O4 Ta1 Tl1 (P1, triclinic) by ML-DFT-HSE06 → predicted minimum direct band gap 3.02 eV
C<sub>16</sub>H<sub>24</sub>N<sub>6</sub>O<sub>6</sub>Se<sub>2</sub> (P-1, triclinic) by ML-r2SCAN+rVV10 shifted to the HSE06 gap → long-wavelength limit of the optical refractive index n<sub>∞</sub> 1.76